Within ML-r²SCAN, the a-SiO₂/a-HfO₂ interface with Ac–Ga oxide interlayer (cation ratio 75:25) (remark: a learned potential made the glass; this method failed a lab check; the HfO2 is largely crystalline) is found to have a ΔVth of -0.50 V.
Within ML-r²SCAN, the a-SiO₂/a-HfO₂ interface with Ba–V oxide interlayer (cation ratio 75:25) (remark: a learned potential made the glass; this method failed a lab check; the HfO2 is largely crystalline) is found to have a ΔVth of -1.14 V.
the a-SiO₂/a-HfO₂ interface with Ba–Sn oxide interlayer (cation ratio 75:25) was studied in ML-r²SCAN (remark: a learned potential made the glass; this method failed a lab check; the HfO2 is largely crystalline), where its ΔVth equals -1.10 V.
Within ML-r²SCAN, amorphous SiO2/HfO2 with an oxide layer of 75% Yb and 25% C (remark: a learned potential made the glass; this method failed a lab check; the HfO2 is largely crystalline) is found to have a ΔVth of -0.26 V.
Within ML-r²SCAN, the a-SiO₂/a-HfO₂ interface with BiO_x interlayer (remark: a learned potential made the glass; this method failed a lab check; the HfO2 is largely crystalline) is found to have a ΔVth of -0.72 V.
Within ML-r²SCAN, the a-SiO₂/a-HfO₂ interface with Ge–Ag oxide interlayer (cation ratio 75:25) (remark: a learned potential made the glass; this method failed a lab check; the HfO2 is largely crystalline) is found to have a ΔVth of -0.49 V.
Within ML-r²SCAN, the a-SiO₂/a-HfO₂ interface with Tm–Sm oxide interlayer (cation ratio 50:50) (remark: a learned potential made the glass; this method failed a lab check; the HfO2 is largely crystalline) is found to have a ΔVth of -0.38 V.
Within ML-r²SCAN, the a-SiO₂/a-HfO₂ interface with Rb–Sc oxide interlayer (cation ratio 75:25) (remark: a learned potential made the glass; this method failed a lab check; the HfO2 is largely crystalline) is found to have a ΔVth of -1.67 V.
(Ba,Zr)Ox-inserted amorphous SiO₂/HfO₂ at a cation dose of 3.6×10¹⁴ cm⁻² (50% Ba, 50% Zr) was studied in ML-r²SCAN (remark: a learned potential made the glass; this method failed a lab check; the HfO2 is largely crystalline), where its ΔVth equals -0.86 V.
the a-SiO₂/a-HfO₂ interface with Pr–V oxide interlayer (cation ratio 75:25) was studied in ML-r²SCAN (remark: a learned potential made the glass; this method failed a lab check; the HfO2 is largely crystalline), where its ΔVth equals -0.46 V.
Within ML-r²SCAN, the a-SiO₂/a-HfO₂ interface with Ba–Po oxide interlayer (cation ratio 75:25) (remark: a learned potential made the glass; this method failed a lab check; the HfO2 is largely crystalline) is found to have a ΔVth of -1.34 V.
Within ML-r²SCAN, amorphous SiO2/HfO2 with an oxide layer of 75% Po and 25% Sr (remark: a learned potential made the glass; this method failed a lab check; the HfO2 is largely crystalline) is found to have a ΔVth of -0.94 V.
the a-SiO₂/a-HfO₂ interface with U–Ho oxide interlayer (cation ratio 75:25) was studied in ML-r²SCAN (remark: a learned potential made the glass; this method failed a lab check; the HfO2 is largely crystalline), where its ΔVth equals -0.17 V.
the a-SiO₂/a-HfO₂ interface with Ta–La oxide interlayer (cation ratio 75:25) was studied in ML-r²SCAN (remark: a learned potential made the glass; this method failed a lab check; the HfO2 is largely crystalline), where its ΔVth equals -0.26 V.
amorphous SiO2/HfO2 with an oxide layer of 75% Sm and 25% Ga was studied in ML-r²SCAN (remark: a learned potential made the glass; this method failed a lab check; the HfO2 is largely crystalline), where its ΔVth equals -0.39 V.
Within ML-r²SCAN, the a-SiO₂/a-HfO₂ interface with Li–Sn oxide interlayer (cation ratio 50:50) (remark: a learned potential made the glass; this method failed a lab check; the HfO2 is largely crystalline) is found to have a ΔVth of -0.47 V.